compound, symmetry, functional, transverse elastic wave velocity vt [km s⁻¹]
In2NiTe4, "P1, no. 1", ML-r2SCAN+rVV10, 1.56
Al2Rh9Zn, "P4/mmm, no. 123", ML-r²SCAN, 3.00
Pt4Pd4SnInAl2Sc4, "Amm2, no. 38", ML-r²SCAN, 2.17
Sn9Sr2O13, "C2/m, no. 12", ML-r²SCAN, 2.12
CoIr2Ni3, P4/mmm, ML-r²SCAN, 2.91
Pt3Ga22Al3Np6, "F222, no. 22", ML-r²SCAN, 2.44
BaSbF5, "Pbcm, no. 57", ML-r²SCAN, 1.88
Pd3Te2Se6, "R-3, no. 148", ML-r²SCAN, 1.54